Ca2Sn (P63/mmc) by ML-r2SCAN → formation enthalpy -0.70 eV atom⁻¹
Mn4Mg2KSi8O24 (P2, No. 3) by ML-r2SCAN → formation enthalpy -2.76 eV atom⁻¹
Ti3ScS4 (C2/m, No. 12) by ML-r2SCAN → formation enthalpy -1.73 eV atom⁻¹
ordered Mg1.5Zn0.5Pt (Pnma, No. 62) by ML-r2SCAN → formation enthalpy -0.67 eV atom⁻¹
AgBC4N4 (P-43m) by ML-r2SCAN → formation enthalpy 0.26 eV atom⁻¹
ordered La2In0.75Ga0.25 (Cmc2_1, No. 36) by ML-r2SCAN → formation enthalpy -0.47 eV atom⁻¹
Ti5Zn2N3 (R-3m, No. 166) by ML-PBEsol → formation enthalpy -1.31 eV atom⁻¹
SnAuGeTe3 (P2_1/m, No. 11) by ML-r2SCAN+rVV10 → formation enthalpy -0.07 eV atom⁻¹